# Properties predicted by machine learning

When amorphous Si₀.₉₆Ta₀.₀₂B₀.₀₂O₁.₆₈₇N₀.₂₀₉ is calculated with ML-r²SCAN+rVV10 (remark: a learned potential made the glass), the formation energy is -2.7 eV/atom.
When amorphous (La₂O₃)₀.₃₉₉(SiO₂)₀.₆₀₁ is calculated with ML-r²SCAN+rVV10 (remark: a learned potential made the glass), the formation energy is -3.5 eV/atom.
When amorphous La₀.₈₃Al₀.₁₇O₁.₀₅₄N₀.₂₉₇ is calculated with ML-r²SCAN+rVV10 (remark: a learned potential made the glass), the formation energy is -3.1 eV/atom.
We ran ML-r²SCAN+rVV10 on amorphous (B₂O₃)₀.₄₄(Nb₂O₅)₀.₃₆(Na₂O)₀.₂ (remark: a learned potential made the glass) and found that its formation energy is -2.6 eV/atom.
When amorphous Sc46Sr42Y12 oxide is calculated with ML-r²SCAN+rVV10 (remark: a learned potential made the glass), the formation energy is -3.5 eV/atom.
We ran ML-r²SCAN+rVV10 on amorphous In7Zr93 (remark: a learned potential made the glass) and found that its formation energy is 0.1 eV/atom.
We ran ML-r²SCAN on amorphous Fe₆₀Co₁₉B₂₁ (remark: a learned potential made the glass) and found that its formation energy is 0.0 eV/atom.
We ran ML-r²SCAN+rVV10 on amorphous In44Cu41W15 oxide (remark: a learned potential made the glass) and found that its formation energy is -1.7 eV/atom.